Estimates from a network trained on simulations for known or invented materials (not calculations).

compound & space group & method & R at λ = 650 nm [%] \\
\hline
monoclinic CoNi$_{2}$Sn$_{2}$S$_{2}$ & C2/m, #12 & ML-r2SCAN meta-GGA & 50.1 \\